| Crystal | Space group | Theory | Electron effective mass [m_0] |
|---|---|---|---|
| Na2TiSi4O11 | C2/c | ML-DFT-r2SCAN | 15.2 |
| Rb3GdSi2O7 | P-1 | ML-DFT-r2SCAN | 0.52 |
| RbCrV2O7 | P2/c | ML-r2SCAN+U | 6.1 |
| AcScMoO6 | P-31c | ML-DFT-r2SCAN | 2.35 |
| NaLiSiH6O6 | R-3 | ML-r2SCAN+rVV10 | 0.51 |
| EuAl2P2O7 | R32 | ML-DFT-r2SCAN | 1.07 |
| GaAlTeS | P6_3mc | ML-DFT-r2SCAN | 0.45 |
| La6IrSb2S14 | C2 | ML-DFT-r2SCAN | 8.6 |
| TlSr2TaO6 | P2_1/c | ML-HSE06 with spin-orbit coupling where it matters | 0.58 |
| KBe2Nb3O10 | P4/mmm | ML-DFT-r2SCAN | 0.58 |
| AgInTe3 | C2/c | ML-r2SCAN+rVV10 | 0.34 |
| C15H12AuNSe2 | P-1 | ML-r2SCAN+rVV10 | 3.5 |
| C12I5Cl5O | P-1 | ML-r2SCAN+rVV10 | 3.1 |
| BiGeSe4 | P3 | ML-r2SCAN+rVV10 | 0.50 |
| Al2MoO6 | C2 | ML-DFT-r2SCAN | 5.1 |
| In2SnO4 | P1 | ML-r2SCAN+rVV10 | 0.80 |
| NaMgIrH6 | P-31m | ML-r2SCAN+rVV10 | 0.64 |
| Be3AlGeAsSe4 | I-42d | ML-DFT-r2SCAN | 0.43 |
| Ba4PdNbO8 | Cmmm | ML-DFT-r2SCAN | 1.17 |
| Mg2Sc3Al2Tl2VS12 | P-1 | ML-r2SCAN+rVV10 | 5.7 |
| ScAl2Ag3Se3O3 | Cc | ML-DFT-r2SCAN | 0.30 |
| Ba3AlP3 | P2_1/c | ML-r2SCAN+rVV10 | 0.93 |
| Cu2BeSiSe2Te2 | C2 | ML-DFT-r2SCAN | 0.36 |
| RbK2GdIn2O8 | C2 | ML-r2SCAN+U | 0.60 |